Estimates from a network trained on simulations for known or invented materials

[ML-r2SCAN] AuTaS2 (space group #187): solar-weighted absorptance of an optically thick sample = 61 %
[ML-r2SCAN+rVV10 with HSE06 band edges] Ag2Cr2SbS6 (space group #12), point defect Zr_Sb, at the defect's most favorable μ limit (remark: further charges may be stable): formation energy in the +1 charge state with the Fermi level at the valence band maximum = 0.5 eV
[ML-r2SCAN+U] TiFe3(PO4)4 (space group Pm): Pugh's ratio B/G = 1.14
[ML-r2SCAN] VHfTi2N4 (space group #10): DOS(E_F) (with SOC) = 0.33 per eV per atom